Estimates, from a fitted model

# ML-estimated volume modulus [GPa]
ScTaO4 is 195
BaGeTe3 (#148) is 24.6
S5Sb4 (#87) is 22.7
HTi2(PO4)3 is 58
CaRh2Ge2 is 105
LiOs2S6 is 70
CaZn(CO3)2 is 98
MnAg2B2 is 136
Cs2NiRuBr5O is 14.2
Sr6Ca3Si2O13 is 97
O4Rb2Zn3 is 70
LaCu is 47.5
SrCo3Ge3F20 is 30.5
Zr2SnN is 156
SnIrO4 is 244
Cu8.996Pd1.04Sn2.904In0.06 is 119
BaRh2Al9 is 85
Bi2Au4O9 is 110
K0.67C0.59N0.41 is 19.9
MnNiP is 131
Sb2Hg3O8 is 104
Te3P2 is 27.5
SrFe2Cl9 is 18.2
Mn7N3 (#61) is 141